formula  symmetry  method  Im ε$_{inter}$ at ħω = 3 eV
Au$_{6}$Ga$_{2}$Ge  C2/m, no. 12  ML-DFT-r2SCAN  8.7
Y$_{2}$IrNiCu$_{2}$Al$_{2}$  P-4m2, no. 115  ML-DFT-r2SCAN  10.0
V$_{7}$Ga  Pm-3, no. 200  ML-DFT-r2SCAN  21.8
ZnCu2Al  Fm-3m  ML-DFT-r2SCAN  15.8
Mn$_{2}$Ni$_{3}$IrGa$_{2}$  P-4m2, no. 115  ML-DFT-r2SCAN  11.6
NiMnZnIn  F-43m, no. 216  ML-DFT-r2SCAN  11.7
Mn3FeGeMo3  Cm  ML-DFT-r2SCAN  22.9
ZrRhPdAs2  I-4m2  ML-DFT-r2SCAN  13.5
Y$_{5}$W$_{2}$C$_{7}$  Cmmm, no. 65  ML-DFT-r2SCAN  11.5
CPRu2Tb  Cmcm  ML-DFT-r2SCAN  15.3
YRu$_{2}$Cu  P4/mmm, no. 123  ML-DFT-r2SCAN  15.4
V$_{6}$CdAs$_{2}$  P-62m, no. 189  ML-DFT-r2SCAN  17.7
Ba$_{2}$Zn$_{3}$P  Pmm2, no. 25  ML-DFT-r2SCAN  8.5
ZrFe$_{4}$P$_{12}$  Im-3, no. 204  ML-DFT-r2SCAN  17.7
Hf$_{2}$MgNb$_{4}$InCu$_{4}$  R-3m, no. 166  ML-DFT-r2SCAN  15.8
Cr$_{2}$Ga$_{2}$Ag$_{3}$F$_{11}$  P-6m2, no. 187  ML-r2SCAN+U  0.388
BiPd$_{4}$InAg$_{2}$  R-3m, no. 166  ML-DFT-r2SCAN  9.9
NiPd5Se8  F-43m  ML-DFT-r2SCAN  9.2
MgNi2Ga  P4/mmm  ML-DFT-r2SCAN  9.1
BaSrGa$_{2}$  Pmm2, no. 25  ML-DFT-r2SCAN  9.0
MgSi$_{8}$  I4/mmm, no. 139  ML-DFT-r2SCAN  20.5
Sr3Au3Zn  C2/m  ML-DFT-r2SCAN  5.21
MgCu$_{4}$Al  F-43m, no. 216  ML-DFT-r2SCAN  10.0
Ba$_{2}$Mg$_{12}$Zn$_{5}$  R-3m, no. 166  ML-DFT-r2SCAN  7.08
BaMg$_{3}$Mn$_{8}$  P3m1, no. 156  ML-DFT-r2SCAN  11.2
La$_{4}$MgScCu$_{4}$Pd$_{2}$  P-3m1, no. 164  ML-DFT-r2SCAN  9.6
LaIr2RhB2  Cmmm  ML-DFT-r2SCAN  14.9
Y$_{4}$InIrC$_{2}$  P-6m2, no. 187  ML-DFT-r2SCAN  8.7
U4B2Mo2C  P-31m  ML-DFT-r2SCAN  21.6
Ca$_{3}$GdIn$_{4}$Pd$_{4}$  R3m, no. 160  ML-DFT-r2SCAN  7.63
Cd$_{2}$Rh$_{3}$P  R-3m, no. 166  ML-DFT-r2SCAN  10.8
Ca$_{2}$SiIr$_{2}$Pd$_{4}$Rh  Cmmm, no. 65  ML-DFT-r2SCAN  11.1